Please note that all values here are machine-learned estimates of the indicated method's results, not actual calculations or measurements. Some random noise has been added.

The predicted defect-defect binding energy for La on a host lattice site directly beside interstitial S in Si (remark: all defects neutral), using surrogate HSE06, is 1.9 eV.
The surrogate r2SCAN value of the interfacial work of separation for Al3Sc(111) bonded to IrO2(110) (rutile structure) with 3.3 atoms of F per square nanometre in between (remark: not checked against measurements) is 3.1 J/m2.
The binding energy (cost of moving the two defects far apart, all species neutral) obtained with surrogate HSE06 for substitutional O on the Ge site next to a substitutional Sb atom in germanium is 1.0 eV.
The interfacial work of separation (both surfaces relaxed, impurity retained by the one that binds it more strongly) that surrogate r2SCAN+rVV10 assigns to the W(110)/Y2SiO5(-111) (X2 oxyorthosilicate structure) stack with B at 0.55 monolayer coverage between the layers (remark: this method failed a lab check: a work of adhesion's change between two substrates) is 1.8 J/m².
According to surrogate HSE06, the pair binding energy (neutral charge states, negative if unbound) for Li at an interstitial site adjacent to Pt occupying one Ge site in germanium equals about 1.5 eV.
In this work, the film-substrate work of separation (including relaxation, with the impurity remaining on the surface where it is more stable) for a film of Mo(110) on orthorhombic perovskite-type LaScO3(001) with 8.6 atoms/nm² of N at the interface (remark: this method failed a lab check: a work of adhesion's change between two substrates) at the surrogate r2SCAN+rVV10 level is 1.59 J/m².
In this work, the pair binding energy (neutral charge states, negative if unbound) for the first-neighbour pair formed by interstitial Fe and a single S atom replacing Si in SiGe (F-43m) at the surrogate HSE06 level is 1.08 eV.
In the surrogate r2SCAN+rVV10 description of the RuAl(110)/fluorite-type CaF2(110) stack with Cl at an areal density of 10.8 nm^-2 between the layers (remark: this method failed a lab check: a work of adhesion's change between two substrates), the relaxed separation work (lower of the values for leaving the impurity on the film or on the substrate) is about 0.2 J/m².
Our surrogate r2SCAN+rVV10 estimate of the work of separation (relaxed separated slabs minus the joined interface, per unit area, with the impurity on its preferred side) for the TiAl(101)/Pd-ended delafossite-type PdCoO2(0001) interface after the addition of 2.9 O atoms per square nanometre (remark: this method has passed no lab check, and failed one on pairs that react) is 5.0 J/m2.
With surrogate HSE06, the pair binding energy for the centre in In0.5Ga0.5As, with In and Ga in alternate (001) planes (the real alloy is mostly random) resulting from the capture of an extra Mo atom between lattice sites by a vacancy on the In sublattice (remark: all defects neutral) is about 3.78 eV.
For reference, the surrogate r2SCAN segregation energy per dopant atom for the Zr interstitial at the Mg (hcp)/Si(111) interface (remark: an idealized interface) is -0.95 eV.
Surrogate r2SCAN segregation energy (negative when the best interface site is more stable than a site inside the semiconductor) for one Te atom in place of a host Ge atom where VSi2 meets Ge(111) (remark: an idealized interface): about -2.20 eV.
In the case of Te on a host lattice site sitting between the YCu2 film and the Ge(001) surface (remark: an idealized interface), the interfacial dopant segregation energy from surrogate r2SCAN is -2.9 eV.
For reference, the surrogate HSE06 defect binding energy (pair and separate parts all uncharged, positive means bound) for Fe at an interstitial site directly beside the C_O substitutional defect in litharge-type SnO is about 1.49 eV.
The surrogate r2SCAN segregation energy (energy change on moving the dopant from inside the semiconductor to its most stable interface site) for interstitial B at the interface that Si(111) forms with ScSi (remark: an idealized interface) is about -3.0 eV.
